Machine-learning estimates, not calculations

[surrogate HSE06] wurtzite OZn (space group P6_3mc, hexagonal), Ga–Zn complex (Ga_{Zn}–Zn_{i}): pair binding energy (Ga_{Zn}⁺¹ + Zn_{i}⁺² + 2 e⁻ -> (Ga_{Zn}-Zn_{i})⁺¹, > 0 is attractive) = -0.55 eV
[ML-predicted r2SCAN] BN (space group F-43m, cubic), Ge_{i} migration, zinc-blende, doubly negative: migration barrier = 2.36 eV
[estimated HSE06] 4H-CSi (space group P6_3mc, hexagonal), Ga–In complex (Ga_{Si}–In_{C}) (remark: shallow levels aren't counted): (0/-1) defect level below the bottom of the conduction band = 1.44 eV
[estimated HSE06] CuAu-I ordered InGaAs2 (space group P-4m2), Ca on In's site next to Na on Ga's site, an ordered alloy: pair binding energy (Ca_{In}⁻¹ + Na_{Ga}⁰ + h⁺ -> (Ca_{In}-Na_{Ga})⁰, > 0 is attractive) = 0.29 eV
[estimated HSE06] periclase (MgO), Ag–vacancy complex (Ag_{Mg}–V_{Mg}) (remark: shallow levels aren't counted): (+1/0) defect level above the top of the valence band = 0.58 eV
[estimated HSE06] m-HfO2, P–Ti complex (P_{O}–Ti_{Hf}): pair binding energy (P_{O}⁺⁵ + Ti_{Hf}⁰ -> (P_{O}-Ti_{Hf})⁺⁵, > 0 is attractive) = 1.23 eV
[estimated HSE06] alpha-quartz SiO2 (space group P3221), As on Si's site next to Y on Si's site: pair binding energy (neutral defects, > 0 is attractive) = 4.08 eV
[ML-estimated HSE06] ZB AsGa, C–Hf complex (C_{As}–Hf_{Ga}): pair binding energy (C_{As}⁻¹ + Hf_{Ga}⁺¹ -> (C_{As}-Hf_{Ga})⁰, > 0 is attractive) = 0.5 eV
[estimated HSE06] wurtzite GaN (space group P6_3mc, hexagonal), S–F complex (S_{N}–F_{i}): pair binding energy (S_{N}⁺¹ + F_{i}⁺¹ -> (S_{N}-F_{i})⁺², > 0 is attractive) = -0.28 eV
[surrogate HSE06] monoclinic Ga2O3, Mo–Ta complex (Mo_{Ga}–Ta_{Ga}): pair binding energy (Fermi level in the middle of the gap, > 0 is attractive) = -0.59 eV
[surrogate HSE06] α-Al2O3 (space group R-3c), Re on Al's site next to interstitial O: pair binding energy (Re_{Al}⁺¹ + O_{i}⁻² -> (Re_{Al}-O_{i})⁻¹, > 0 is attractive) = 2.17 eV
[ML-predicted HSE06] cubic InP (space group F-43m, cubic), S–C complex (S_{P}–C_{i}): pair binding energy (S_{P}⁺¹ + C_{i}⁻¹ -> (S_{P}-C_{i})⁰, > 0 is attractive) = 0.64 eV
[ML-predicted r2SCAN] NTi (space group Fm-3m, cubic), migration of the Al_{N}–V_{N} pair, rock-salt: migration barrier = 3.82 eV
[ML-predicted r2SCAN] CaF2 (space group Fm-3m, cubic), Si_{i} migration, fluorite-type, net charge +4: migration barrier = 2.43 eV
[surrogate HSE06] 2H-MoS2 (space group P6_3/mmc, hexagonal), In–O complex (In_{Mo}–O_{i}): pair binding energy (In_{Mo}⁻¹ + O_{i}⁰ + h⁺ -> (In_{Mo}-O_{i})⁰, > 0 is attractive) = 0.04 eV
[ML-predicted HSE06] rutile GeO2, B–C complex (B_{Ge}–C_{i}): pair binding energy (B_{Ge}⁻¹ + C_{i}⁺⁴ -> (B_{Ge}-C_{i})⁺³, > 0 is attractive) = 3.8 eV
[ML-HSE06] diamond cubic Si, C–Mn complex (C_{Si}–Mn_{i}): pair binding energy (Fermi level in the middle of the gap, > 0 is attractive) = 0.07 eV
[ML-r2SCAN] Ta (space group Im-3m, cubic), migration of the Hf_{Ta}–V_{Ta} pair, bcc: migration barrier = 1 eV
[estimated HSE06] anatase TiO2 (space group I41/amd), Ge on Ti's site next to Nb on Ti's site: pair binding energy (Ge_{Ti}⁰ + Nb_{Ti}⁺¹ -> (Ge_{Ti}-Nb_{Ti})⁺¹, > 0 is attractive) = 0.02 eV
[estimated HSE06] ordered Hf0.5Zr0.5O2 (space group Pc, monoclinic), N–O complex (N_{O}–O_{i}), long-range-ordered alloy: pair binding energy (neutral defects, > 0 is attractive) = 1.3 eV
[surrogate r2SCAN] Si3N4 (space group P63/m), Hf migration by the interstitial mechanism, β-phase, charge +4: migration barrier = 0.8 eV
[ML-r2SCAN] O2Zr (space group P2_1/c, monoclinic), Cu_{i} migration, monoclinic, net charge 0: migration barrier = 1.87 eV
[surrogate HSE06] diamond-cubic Ge (space group Fd-3m, cubic), C–N complex (C_{Ge}–N_{i}) (remark: shallow levels aren't counted): acceptor ionization energy (0/-1) = 0.57 eV
[ML-estimated HSE06] GaInO4Zn (space group P2/m, monoclinic), Si–vacancy complex (Si_{Ga}–V_{Zn}), long-range-ordered alloy: pair binding energy (Si_{Ga}⁺¹ + V_{Zn}⁺¹ -> (Si_{Ga}-V_{Zn})⁺², > 0 is attractive) = -0.04 eV
[ML-predicted HSE06] cubic diamond (C), N–Si complex (N_{C}–Si_{C}): pair binding energy (Fermi level at the conduction band minimum, > 0 is attractive) = 1.3 eV
[ML-HSE06] zinc-blende Si0.5Ge0.5, Ba–Ga complex (Ba_{Si}–Ga_{Si}), long-range-ordered alloy: pair binding energy (neutral defects, > 0 is attractive) = 0.34 eV
[ML-estimated HSE06] hexagonal La2O3 (space group P-3m1, trigonal), Ba–Si complex (Ba_{La}–Si_{La}) (remark: shallow levels aren't counted): (0/-2) defect level above the top of the valence band = 4.78 eV
[surrogate r2SCAN] ZrSiO4 (space group I41/amd), Al migration by the interstitial mechanism, zircon-type, charge +1: migration barrier = 1.2 eV
[estimated HSE06] zinc-blende GaP (space group F-43m), O on P's site next to interstitial C: pair binding energy (O_{P}⁰ + C_{i}⁰ -> (O_{P}-C_{i})⁰, > 0 is attractive) = 2.03 eV